{"formula": "ZrNbSi", "sg": "#216", "xc": "ML-r2SCAN", "E_form [eV per atom]": -0.53}
{"formula": "ZrMg8Li6", "sg": "#148", "xc": "ML-r2SCAN", "E_form [eV per atom]": 0.01}
{"formula": "V3Zn6Mo6PdPt2", "sg": "#166", "xc": "ML-r2SCAN", "E_form [eV per atom]": -0.22}
{"formula": "Si2ReAl", "sg": "#123", "xc": "ML-r2SCAN", "E_form [eV per atom]": -0.13}
{"formula": "NiMn3Cr8S16", "sg": "#160", "xc": "ML-r2SCAN", "E_form [eV per atom]": -1.06}
{"formula": "Hf3Zr9N16", "sg": "#160", "xc": "ML-r2SCAN", "E_form [eV per atom]": -1.74}
{"formula": "Nd2Y3Co3Ge5", "sg": "#44", "xc": "ML-r2SCAN", "E_form [eV per atom]": -0.72}
{"formula": "Mg6TeS5", "sg": "P-4m2", "xc": "ML-HSE06", "E_form [eV per atom]": -1.45}
{"formula": "CsNbPd", "sg": "#166", "xc": "ML-r2SCAN", "E_form [eV per atom]": 0.02}
{"formula": "BaMgCu2As2", "sg": "#164", "xc": "ML-r2SCAN", "E_form [eV per atom]": -0.68}
{"formula": "NaInSe2", "sg": "#141", "xc": "ML-r2SCAN+rVV10", "E_form [eV per atom]": -0.97}
{"formula": "ScPdAl4Ge2", "sg": "#166", "xc": "ML-r2SCAN", "E_form [eV per atom]": -0.57}
{"formula": "Ta5W4Au", "sg": "P4/mmm", "xc": "ML-r2SCAN", "E_form [eV per atom]": -0.07}
{"formula": "Hg2Ga", "sg": "#139", "xc": "ML-r2SCAN", "E_form [eV per atom]": 0.09}
{"formula": "Ti6N5", "sg": "C2/m", "xc": "ML-r2SCAN", "E_form [eV per atom]": -1.85}
{"formula": "LuHfSbO6", "sg": "#33", "xc": "ML-HSE06", "E_form [eV per atom]": -2.83}